Formula  Symmetry  Functional  Result
Ag₂Cu(NO₃)₄  P-1  ML-r²SCAN  effective mass (holes) 7.5 m₀
NiTiUO₆  P-31c  ML-r2SCAN+U  effective mass (holes) 3.5 m₀
Fr2Hg3Se4  Ibam  ML-r²SCAN  effective mass (holes) 2.09 m₀
Ti₂AlGeO₃F₇  P2₁/c  ML-r²SCAN  effective mass (holes) 3.07 m₀
Tl₄H₂₀B₆Br₂O₁₄  P-1  ML-r2SCAN+rVV10  effective mass (holes) 4.6 m₀
Ca2Si3O8  C2/m  ML-r2SCAN+rVV10  effective mass (holes) 3.3 m₀
Li₂Ta₂OSeF₈  P4/n  ML-r²SCAN  effective mass (holes) 7.0 m₀
Ca₂Te₂O₇  Cm  ML-HSE06 with spin-orbit coupling where it matters, averaged at 300 K, over all directions  average hole effective mass (HSE06) 3.02 m₀